A fitted model's guesses for known or invented materials (not simulated directly).

Formula	Symmetry	Case	Theory	Remark	Result
BaTi0.75Hf0.25O3/NaTaO3 heterojunction, (001) orientation, at the in-plane lattice constant of KTaO3	-	-	an ML model of a dielectric-dependent hybrid with spin–orbit coupling	this method failed a lab check	conduction band offset ΔE_c (positive if lower in the first layer) 0.47 eV
CaBiGaO4	#10	(001) face	ML-r2SCAN meta-GGA	-	ionization potential 5.17 eV